ML estimates for real and hypothetical materials

Within ML-DFT-r2SCAN, hexagonal ScSn2 (No. 191) is found to have an electron-phonon resistivity at 300 K of 22.3 micro-ohm cm.

Within ML-DFT-r2SCAN, a (21-30)-oriented hexagonal CuLaO2 surface (No. 194) (from the bulk band edges) is found to have an E_vac − E_VBM of 4.22 eV.